ML estimates for materials that may not exist.

| compound | theory | remark | effective workfunction Φ_eff [eV] |
|---|---|---|---|
| crystalline WN on top of HfSiO4, with 2 interfacial O atoms per nm² | ML-r²SCAN | a learned potential made the glass; this method failed a lab check | 4.6 |
| NbCu on top of ZrO2 | ML-r²SCAN | a learned potential made the glass; this method failed a lab check | 4.0 |